{"compound": "Cmcm TaB(001) on R-3 ZnPdF6(01-12)", "method": "ML-r²SCAN+rVV10 with HSE06 band edges", "remark": "this method failed a lab check", "electron barrier [eV]": 0.68}
{"compound": "bct indium metal", "system": "dilute limit of Mg doping", "method": "ML-r2SCAN", "heat of solution from its element [eV]": -0.02}
{"compound": "P21/c Sr2B2O5(101) on I4/mmm Ca4As2O(001)", "method": "ML-r²SCAN+rVV10 with HSE06 band edges", "valence offset (film less substrate) [eV]": -3.94}
{"compound": "bismuth triselenide (Bi2Se3)", "space_group": "I-43d, No. 220", "system": "neutral vacancy on the Se sublattice, Se-rich conditions", "method": "ML-r2SCAN", "defect formation energy [eV]": 1.68}